Surrogate-model predictions

We ran ML-HSE on a Se–N defect pair (Se(C)–N(C)) in 4H-SiC (P63mc) and found that its binding energy (positive if they attract) (Fermi level at the conduction band's bottom) is 0.42 eV.

When a Fe–Si defect pair (Fe(i)–Si(Hf)) in polar orthorhombic HfO2 (Pca21) is calculated with surrogate HSE, the binding energy (positive if they attract) (Si_Hf(-2) + Fe_i(-2) → Si_Hf–Fe_i(-4)) is 0.74 eV.